These calculated values have been blurred a little, so none is exact

[approximate HSE06] α-Al2O3, C substituting for O paired with interstitial Cu at nearest-neighbour distance (remark: a level of C_O–Cu_i may be missing): 0/-1 level, VBM-referenced = 4.9 eV
[approximate HSE06] α-SnO, first-neighbour pair formed by F at a site normally held by O and one K atom in place of a host Sn atom: binding energy (Fermi level at the valence band's top) = 0.54 eV
[approximate HSE06] Hf0.5Zr0.5O2 in hafnia's polar orthorhombic form, with Hf and Zr in alternate (001) planes, Sr on the Hf sublattice with substitutional Sr on the Hf site as its nearest neighbour (remark: the host may rearrange around Sr_Hf–Sr_Hf(0)): reaction energy gain for Sr_Hf(0) + Sr_Hf(0) → Sr_Hf–Sr_Hf(0) = 1.01 eV
[approximate HSE06] ZnS (F-43m), mobile interstitial Ta in the +2 charge state, zinc-blende, unpaired electrons: 3 (remark: If the spin changes on the way, to 1 unpaired electrons, the barrier in r2SCAN could be as low as 1.21 eV; If the spin changes on the way, to 1 unpaired electrons, the barrier in HSE06 could be as low as 1.48 eV): migration energy (in all three dimensions) = 1.68 eV
[approximate HSE06] monoclinic ZrO2 (P21/c), Ti replacing a Zr atom beside C on the O site (remark: the host may rearrange around C_O(+4)): reaction energy gain for C_O(+4) + Ti_Zr(0) → C_O–Ti_Zr(+4) = 0.93 eV
[approximate HSE06] wurtzite GaN, nearest-neighbour configuration of B on the Ga sublattice and Sn at a site normally held by Ga: defect-pair binding energy for B_Ga(0) + Sn_Ga(+1) → B_Ga–Sn_Ga(+1) = -0.14 eV
[approximate HSE06] wurtzite AlN, Ca on Al's site next to Li on Al's site: energy lowering upon pairing, Ca_Al(-1) + Li_Al(-1) → Ca_Al–Li_Al(-2) = 0.46 eV
[approximate HSE06] β-Ga2O3 (C2/m), S_O-Ti_Ga complex: binding energy in the neutral charge state = -0.54 eV
[approximate HSE06] β-Si3N4, nearest-neighbor pair of a vacancy on the N site and C replacing a Si atom (remark: C_Si–v_N can rearrange into a lower defect): energy lowering upon pairing, C_Si(0) + v_N(0) → C_Si–v_N(0) = 3.06 eV
[approximate HSE06] monoclinic HfO2 (P21/c), N on O's site next to interstitial Li (remark: some electrons of N_O–Li_i(-2) may be the host's own; some electrons of Li_i(-1) may be the host's own): pair binding energy at total charge -2 = -0.27 eV
[approximate r2SCAN] α-quartz SiO2, Al_i, q = +3: migration energy (along [0 0 1]) = 0.21 eV
[approximate HSE06] 4H-SiC, nearest-neighbor pair of a missing C atom and P replacing a Si atom: E(+3/+2) − E_VBM = 0.52 eV
[approximate HSE06] LiTaO3 (R3c), Si_int^+2, rhombohedral: rate-limiting migration barrier (in all three dimensions) = 2.82 eV
[approximate HSE06] zinc-blende GaAs (F-43m), S replacing an As atom next to a Ga vacancy (remark: v_Ga can rearrange into a lower defect): binding energy for S_As(+1) + v_Ga(-3) → S_As–v_Ga(-2) = 1.28 eV
[approximate HSE06] silicon, Al on Si's site next to interstitial Fe: charge-conserving binding energy for Al_Si(-1) + Fe_i(+1) → Al_Si–Fe_i(0) = 0.57 eV
[approximate HSE06] HfSiO4 (I41/amd), one La atom in place of a host Hf atom and Si on the Hf sublattice side by side (remark: the host may rearrange around La_Hf–Si_Hf(+1)): thermodynamic +2/+1 level above the valence band = -0.3 eV